Estimates from a network trained on simulations for known or invented materials.

Formula & Symmetry & System & Theory & Remark & Result \\
\hline
monoclinic AlNbO4 & #12 & aluminum vacancy (Va_Al) diffusion, ion charge: 3, path: the easiest & ML-r2SCAN on a learned potential's paths & - & activation energy for migration 1.86 eV \\
CdSO3(H2O) bilayer & - & - & ML-r2SCAN+rVV10 & this method failed a lab check & energy per unit area required to separate the layers 0.349 J/m^2 \\
BeF2(10-11) [P3_121]/SiO2(110) [I-42d] & - & - & ML-r2SCAN+rVV10 & this method failed a lab check & work per unit area to separate the interface into two free surfaces 2.02 J/m^2 \\
tetragonal Cd8SiPo2SeS7 & #81 & temperature: 300 K & ML-r2SCAN+rVV10 & - & kL (no isotope scattering) 2.03 W/(m·K) \\
trigonal ZrMn8Si3O24 & #162 & (11-21)-oriented surface, from the bulk band edges & ML-r2SCAN+U & - & ionization potential (IP) 7.60 eV \\
Pd(100) contact to ML ZrS3 & - & - & ML-r2SCAN+rVV10 with HSE06 band edges & this method failed a lab check & electron injection barrier 0.46 eV \\
hexagonal Hf & #194 & dilute Rh impurity & ML-r2SCAN meta-GGA & - & heat of solution ΔH_sol from the pure element -0.20 eV \\
tetragonal Ra2CaCu2HgO6 & #123 & (103)-oriented surface, from the bulk band edges & ML-r2SCAN meta-GGA & - & ionization potential (IP) 3.85 eV \\
tetragonal Rb10Be7In7CuF48 & #134 & diffusion of interstitial indium, ion charge: 2, path: the easiest & ML-r2SCAN on a learned potential's paths & - & activation energy for migration 1.19 eV \\
rhombohedral Ba3WO6 & #148 & vacant oxygen site (Va_O) & ML-r2SCAN with HSE06 band edges & further charges may be stable & ε(1+/0) − Ev 3.92 eV \\
orthorhombic Cs3CuTeWSe3S & #21 & - & ML-DFT (PBEsol) & - & compression modulus 13.3 GPa \\
a-Si51Te49 & - & - & ML-r2SCAN+rVV10 & a learned potential made the glass & mass density 4.04 g/cm3 \\